These calculated values have been blurred a little, so none is exact

* zinc-blende ZnSe, Cl occupying one Se site and one Cl atom in place of a host Se atom on neighbouring sites: approximate HSE06 (remark: the host may rearrange around Cl_Se–Cl_Se(0)) ε(+2/0) above the valence band maximum 2 eV
* 4H-SiC, nearest-neighbor pair of a N_C substitution and an arsenic atom occupying a silicon site: approximate HSE06 position of the +1/0 level above the VBM 1.73 eV
* monoclinic ZrO2, Ba substituting for Zr: approximate HSE06 (remark: the host may rearrange around Ba_Zr(+2); the host may rearrange around Ba_Zr(+1); a lower state of Ba_Zr(+1) may be missing; a lower state of Ba_Zr(+2) may be missing) transition level above valence band (+2/+1) 0.4 eV
* diamond, Ge_C-N_C pair: approximate HSE06 ε(+1/0) above the valence band maximum 4.09 eV
* anatase TiO2, N_O substitutional defect adjacent to the O vacancy: approximate HSE06 (remark: N_O–v_O(+7) may not be converged; N_O–v_O(+1) is lower with its parts further apart; a level of N_O–v_O may be missing) ε(+7/+1) − E_V 2.25 eV
* wurtzite GaN, one O atom in place of a host N atom and one F atom in place of a host N atom side by side: approximate HSE06 +3/+1 level relative to the VBM 2.17 eV
* α-Al2O3, 1NN complex of C occupying one Al site with one Ge atom in place of a host Al atom: approximate HSE06 (remark: C_Al–Ge_Al(-4) can rearrange into a lower defect; C_Al–Ge_Al(-4) has rearranged away from the named sites; the host may rearrange around C_Al–Ge_Al(-4); C_Al–Ge_Al(-4) may not be converged; C_Al–Ge_Al(-6) has rearranged away from the named sites; some electrons of C_Al–Ge_Al(-6) may be the host's own; C_Al–Ge_Al(-6) may not be converged) -4/-6 charge-state transition energy above the VBM 7.52 eV
* monoclinic HfO2, nearest-neighbour configuration of one Mg atom in place of a host Hf atom and one C atom in place of a host O atom: approximate HSE06 transition level for -2/-4 relative to the VBM 4.47 eV